At the ML-r2SCAN+rVV10 level, Ba2SrGePbS5 [P-1, No. 2] shows a mean lattice thermal conductivity with one isotope of each element at 300 K by the Boltzmann equation in r2SCAN of 1.04 W/(m K).

At the ML-r2SCAN level, Ga4BiAsO10 [P1] (at 300 K) shows an isotopically pure lattice thermal conductivity of 3.09 W/(m K).

At the ML-r2SCAN+rVV10 level, InGeTe3 [P-31m] shows a mean lattice thermal conductivity with one isotope of each element at 300 K by the Boltzmann equation in r2SCAN of 1.79 W/(m K).

According to ML-r2SCAN, scheelite-type CaSeO4 (temperature: 300) has a mean lattice thermal conductivity with one isotope of each element at 300 K by the Boltzmann equation in r2SCAN of 4.4 W/(m K).

According to ML-r2SCAN, Be4Si4SbAs7 [C2, No. 5] (at 300 K) has an isotopically pure lattice thermal conductivity of 68 W/(m K).

According to ML-r2SCAN+U, CsNa2NbO4 [I-42m, No. 121] (at 300 K) has an isotopically pure lattice thermal conductivity of 2.15 W/(m K).

According to ML-r2SCAN+U, CuNi4Sb4O10 [Imma, No. 74] (at 300 K) has an isotopically pure lattice thermal conductivity of 2.72 W/(m K).

According to ML-r2SCAN, Ba2Gd(CO3)2F3 [Pbcn, No. 60] (at 300 K) has an isotopically pure lattice thermal conductivity of 1.49 W/(m K).

At the ML-r2SCAN level, LiScRuTe [F-43m, No. 216] (at 300 K) shows an isotopically pure lattice thermal conductivity of 6.9 W/(m K).

At the ML-r2SCAN level, TaCO4 [C2/m, No. 12] shows a mean lattice thermal conductivity with one isotope of each element at 300 K by the Boltzmann equation in r2SCAN of 8.3 W/(m K).

According to ML-r2SCAN, Na2Li2B2O5 [Cmcm] (at 300 K) has an isotopically pure lattice thermal conductivity of 2.50 W/(m K).

According to ML-r2SCAN, GdCaAsO [P4/nmm, No. 129] (at 300 K) has an isotopically pure lattice thermal conductivity of 5.6 W/(m K).

At the ML-r2SCAN level, Pt3SnO8 [P21/c, No. 14] (at 300 K) shows an isotopically pure lattice thermal conductivity of 39 W/(m K).

According to ML-r2SCAN+rVV10, K3Rb3Ca2Hg4Sb6 [P-1, No. 2] (at 300 K) has an isotopically pure lattice thermal conductivity of 0.43 W/(m K).

At the ML-r2SCAN+rVV10 level, Cs3Li2Cu3Au2Se5 [P-1] shows a mean lattice thermal conductivity with one isotope of each element at 300 K by the Boltzmann equation in r2SCAN of 0.47 W/(m K).

At the ML-r2SCAN level, MgPa2Tl2Si3O13 [C2/m] (temperature: 300) shows a mean lattice thermal conductivity with one isotope of each element at 300 K by the Boltzmann equation in r2SCAN of 1.20 W/(m K).

According to ML-r2SCAN+rVV10, AuSiS2 [Pm] (at 300 K) has an isotopically pure lattice thermal conductivity of 5.0 W/(m K).

According to ML-r2SCAN, ZnGa2GeP4 [I-42m] (temperature: 300) has a mean lattice thermal conductivity with one isotope of each element at 300 K by the Boltzmann equation in r2SCAN of 60 W/(m K).

According to ML-r2SCAN, Y2ThS5 [Pnma, No. 62] (at 300 K) has an isotopically pure lattice thermal conductivity of 2.73 W/(m K).

At the ML-r2SCAN+rVV10 level, YBi3Se6 [R-3m, No. 166] (temperature: 300) shows a mean lattice thermal conductivity with one isotope of each element at 300 K by the Boltzmann equation in r2SCAN of 1.86 W/(m K).

According to ML-r2SCAN+rVV10, Sn2GeRuS4 [Cc, No. 9] has a mean lattice thermal conductivity with one isotope of each element at 300 K by the Boltzmann equation in r2SCAN of 5.0 W/(m K).

According to ML-r2SCAN, LiZnTaO4 [Pnma, No. 62] (temperature: 300) has a mean lattice thermal conductivity with one isotope of each element at 300 K by the Boltzmann equation in r2SCAN of 2.66 W/(m K).

According to ML-r2SCAN, SiTa(PO4)3 [R3c, No. 161] (at 300 K) has an isotopically pure lattice thermal conductivity of 1.85 W/(m K).

According to ML-r2SCAN, SrCrO4 [I41/amd] (at 300 K) has an isotopically pure lattice thermal conductivity of 4.6 W/(m K).